Output of a DFT surrogate for possibly hypothetical materials (not first-principles results).

orthorhombic Li2CaTa2O7 (Cmcm, #63) by ML-r2SCAN meta-GGA -> estimated band gap E_g 3.07 eV
triclinic Mo11RuGe24 (P1, #1) by ML-r2SCAN meta-GGA -> estimated band gap E_g 0.00 eV
CsAc2(IO6)(O2) (P2/m) by ML-r2SCAN meta-GGA -> estimated band gap E_g 2.33 eV
tetragonal Hf2CuCoIr2Al2 (P-4m2, #115) by ML-r2SCAN meta-GGA -> estimated band gap E_g 0.00 eV
trigonal La3Mg9V2Zn8Rh16 (P-3m1, #164) by ML-r2SCAN meta-GGA -> estimated band gap E_g 0.00 eV
Mg3Al3Mn8 (Immm) by ML-r2SCAN meta-GGA -> estimated band gap E_g 0.00 eV
hexagonal La8Sc2Co12As17 (P-6, #174) by ML-r2SCAN meta-GGA -> estimated band gap E_g 0.00 eV
monoclinic CoTi6N3 (P2_1/m, #11) by ML-r2SCAN meta-GGA -> estimated band gap E_g 0.00 eV
orthorhombic V2Pt3Au3 (Pmmm, #47) by ML-r2SCAN meta-GGA -> estimated band gap E_g 0.00 eV
Sc3O4Ti (Pmm2) by ML-r2SCAN meta-GGA -> estimated band gap E_g 0.00 eV
cubic Pd3VTe4 (P-43m, #215) by ML-r²SCAN+rVV10 -> estimated band gap E_g 0.00 eV
cubic IrZn (Pm-3m, #221) by ML-DFT (PBEsol) -> estimated band gap E_g 0.00 eV
BaCuBe12 (Fm-3c) by ML-r2SCAN meta-GGA -> estimated band gap E_g 0.00 eV
orthorhombic KBaNi (Pnma, #62) by ML-r2SCAN meta-GGA -> estimated band gap E_g 0.00 eV
monoclinic Zn2Be11S12 (C2/c, #15) by ML-r2SCAN meta-GGA -> estimated band gap E_g 1.17 eV
tetragonal Fe3AlSi2 (P4/mmm, #123) by ML-r2SCAN meta-GGA -> estimated band gap E_g 0.00 eV
Ta2Be5Co3Ni7 (I4/mmm) by ML-r2SCAN meta-GGA -> estimated band gap E_g 0.00 eV
orthorhombic Sr3Mg3Zn3Pt9Au2 (Amm2, #38) by ML-r2SCAN meta-GGA -> estimated band gap E_g 0.00 eV
Al4Cr6Se15 (Pmn21) by ML-r²SCAN+rVV10 -> estimated band gap E_g 0.71 eV
cubic La3InN (Pm-3m, #221) by ML-DFT (PBEsol) -> estimated band gap E_g 0.00 eV
monoclinic Ti8IrB2 (C2/m, #12) by ML-r2SCAN meta-GGA -> estimated band gap E_g 0.00 eV
orthorhombic TiTl2Bi4SbSe10 (Aea2, #41) by ML-r²SCAN+rVV10 -> estimated band gap E_g 0.17 eV
monoclinic Pd4Cu3Sn2 (C2/m, #12) by ML-r2SCAN meta-GGA -> estimated band gap E_g 0.00 eV
rhombohedral Y9Bi2Te8 (R-3m, #166) by ML-r²SCAN+rVV10 -> estimated band gap E_g 0.00 eV